Surrogate-model predictions

polar orthorhombic HfO2, Sc on Hf's site next to interstitial Li by ML-HSE06 (remark: shallow levels aren't counted) => position of the 0/-2 level above the VBM 5.71 eV
4H-SiC, nearest-neighbour pair of the In_Si substitutional defect and a single Ti atom replacing Si by estimated HSE06 => Fermi-level-dependent binding energy at the conduction band's bottom -0.06 eV
diamond cubic Si (Fd-3m), N on Si's site next to interstitial Cu by surrogate HSE06 => energy released by the reaction N_Si(-1) + Cu_i(+1) → N_Si–Cu_i(0) 1.51 eV
wurtzite GaN, complex of copper replacing a gallium atom and silicon substituting for gallium by ML-HSE06 => binding energy (positive if they attract) (between neutral defects) 3.13 eV
monoclinic ZrO2, diffusion of interstitial vanadium, q = +2 by estimated r2SCAN meta-GGA => migration barrier 2.68 eV
θ-Al2O3, I atom occupying an O site beside F replacing an O atom by ML-estimated HSE06 => neutral complex dissociation energy 2.45 eV